Q: What does ML-r²SCAN give for LaPt2/In2AsP(001)?
A: The interface energy per unit area is 0.03 J/m².

Q: What does ML-r²SCAN give for K/ZnS(001)?
A: The interface energy per unit area is -1.68 J/m².

Task: estimate the ML-r²SCAN result for ScRh3/Si(001).
Answer: interface energy per unit area -1.55 J/m²

Task: estimate the ML-r²SCAN result for Co2Si/BP(001).
Answer: interface energy per unit area 1.66 J/m²

Q: What does ML-r²SCAN give for NbNi3/ZnO(000-1)?
A: The interface energy per unit area is 0.56 J/m².

Task: estimate the ML-r²SCAN result for PtBi2/GaN(000-1).
Answer: interface energy per unit area 1.73 J/m²

Task: estimate the ML-r²SCAN result for HfSi/InAlAs2(001).
Answer: interface energy per unit area 0.87 J/m²

Q: What does ML-r²SCAN give for Ta2Si/BeTe(110)?
A: The interface energy per unit area is 1.62 J/m².

Task: estimate the ML-r²SCAN result for V3Si/CdZnTe2(110).
Answer: interface energy per unit area 1.31 J/m²

Q: What does ML-r²SCAN give for CoSi on InGaP2(110)?
A: The interface energy per unit area is 1.70 J/m².

Q: What does ML-r²SCAN give for Rh2Si/ZnO(10-10)?
A: The interface energy per unit area is 1.25 J/m².

Q: What does ML-r²SCAN give for RuB2/AlAs(110)?
A: The interface energy per unit area is 1.48 J/m².